{"formula": "(101) La₆Co₃Pd surface", "sg": "P2₁/m", "xc": "ML-r2SCAN meta-GGA", "surface energy [J m⁻²]": 0.68}
{"formula": "Ca", "sg": "Im-3m", "case": "dilute Cu solute", "xc": "ML-r2SCAN meta-GGA", "solution energy relative to the elemental solute [eV]": 0.72}
{"formula": "(01-12) Ba₂MgF₆ surface", "sg": "P3", "case": "from the bulk band edges", "xc": "ML-r2SCAN+rVV10", "E_vac − E_VBM [eV]": 8.24}
{"formula": "Ti4BeB2", "sg": "P21/c", "case": "neutral B vacancy, B-rich", "xc": "ML-r2SCAN meta-GGA", "defect formation energy [eV]": 3.02}
{"formula": "Mg₃Ga₃HgBi₃Se₁₃", "sg": "P-1", "xc": "ML-r2SCAN+rVV10", "predicted bandgap energy [eV]": 1.45}
{"formula": "Sb", "sg": "R-3m", "case": "dilute Ir solute", "xc": "ML-r2SCAN+rVV10", "solution energy relative to the elemental solute [eV]": 0.82}
{"formula": "NdFe₄As₃O₁₄", "sg": "C2/c", "xc": "ML-r2SCAN meta-GGA", "heat of formation [eV/atom]": -1.75}
{"formula": "tetragonal NbAs(001) on top of cubic CuI(100)", "xc": "ML-r2SCAN+rVV10 with HSE06 band edges", "remark": "this method failed a lab check", "Φ_Bn [eV]": 1.61}
{"formula": "AgCoS₂", "sg": "R3m", "case": "temperature: 300", "xc": "ML-r2SCAN+rVV10", "isotropic average of the lattice thermal conductivity tensor at 300 K without isotopic disorder (phonon Boltzmann equation, r2SCAN meta-GGA) [W/(m·K)]": 6.7}
{"formula": "CePO₃", "sg": "P2₁/m", "xc": "ML-r2SCAN+U", "elastic shear modulus [GPa]": 52}
{"formula": "amorphous N-B-H-Se (24 at.% B, 18 at.% H and 12 at.% Se, balance N, 2.156 g/cc)", "xc": "ML-r2SCAN+rVV10", "remark": "a learned potential made the glass", "formation energy E_f [eV/atom]": -0.74}
{"formula": "Ti6Cd3Co5Rh4Pb", "sg": "P-62m", "xc": "ML-r2SCAN meta-GGA", "heat of formation [eV/atom]": -0.35}